crystal  space group  system  method  remark  result
hexagonal CsHoTe2  No. 194  -  ML-r2SCAN meta-GGA  -  electronic permittivity by r2SCAN 5.86
rhombohedral Bi24O32(YO4)(YO3)  No. 146  -  ML-r2SCAN meta-GGA  -  predicted band gap 2.74 eV
trigonal BaMgTeO6  No. 149  -  ML-DD-RSH-CAM with spin-orbit coupling  -  predicted band gap 6.29 eV
monoclinic P6H4C6N2O3  No. 15  -  ML-PBE0  -  electronic permittivity 3.19
Hf3SnSi  Cmmm  (131) surface  ML-RPBE  -  adsorption energy of Cl by RPBE -2.59 eV
trigonal CoU2O6  No. 150  -  ML-r2SCAN+U  -  energy of formation -3.04 eV per atom
monoclinic Co5Ti3O12  No. 15  -  ML-HSE06 hybrid DFT  -  predicted band gap 2.25 eV
NiTe12Pt7Se4  I4/mmm  -  ML-r2SCAN meta-GGA  without LO-TO splitting  top optical phonon 210 cm⁻¹
trigonal yttrium oxytelluride(01-11) slab  No. 164  from the bulk band edges  ML-r2SCAN meta-GGA  -  ionization potential 4.27 eV
S9Se60Si31 glass  -  -  ML-r2SCAN with HSE06's shift  a learned potential made the glass; this method failed a lab check  predicted Tauc gap 2.58 eV
tetragonal ordered Ba0.5Ca0.5S  No. 85  -  ML-r2SCAN meta-GGA  -  shear modulus 22.7 GPa
W(100) [Pm-3n] on orthorhombic GeAsSe(001)  -  -  ML-r2SCAN+rVV10 with HSE06 band edges  this method failed a lab check  electron barrier 1.27 eV
largely disordered CrZr in contact with ZrO2  -  -  ML-r2SCAN meta-GGA  a learned potential made the glass  unrelaxed work of separation 4.40 J/m²
orthorhombic Ta3N5(110) on HfCO4(110) [I4_1/amd]  -  -  ML-r2SCAN+rVV10  this method failed a lab check  work of separation 1.08 J/m²
monoclinic Sr5Ga6O14  No. 14  -  ML-r2SCAN meta-GGA  -  predicted band gap 3.68 eV
rhombohedral MnTiO3(01-12)/trigonal BaSb2O6(11-20) heterojunction  -  -  ML-r2SCAN+rVV10 with HSE06 band edges  -  valence offset (film less substrate) 2.24 eV
Ta3N5(110) (pseudobrookite structure) covered by Pt3Sn(111)  -  -  ML-r2SCAN+rVV10 with HSE06 band edges  -  electron barrier 0.72 eV
cubic Al(111) on cubic LaAlO3(110)  -  -  ML-r2SCAN+rVV10 with HSE06 band edges  this method failed a lab check  electron barrier 0.58 eV
monoclinic GeS2(001) on orthorhombic PtO2(110)  -  -  ML-r2SCAN+rVV10  this method failed a lab check  work of separation 0.66 J/m²
amorphous Si88Sc12 oxynitride with 9% N  -  -  ML-r2SCAN meta-GGA  a learned potential made the glass  formation energy -2.78 eV/atom
CdBeSe2  Pna21  Li on Cd's site, in the growth that favours it most  ML-r2SCAN with HSE06 band edges  further charges may be stable  formation energy with Fermi level in mid gap -0.20 eV
orthorhombic CsTlTe  No. 62  -  ML-r2SCAN meta-GGA  -  predicted band gap 1.63 eV
orthorhombic YSc5Fe10Be2  No. 44  -  ML-HSE06 hybrid DFT  -  predicted band gap 0.00 eV
monoclinic BaLu2F8  No. 12  -  ML-HSE06 hybrid DFT  -  predicted band gap 9.51 eV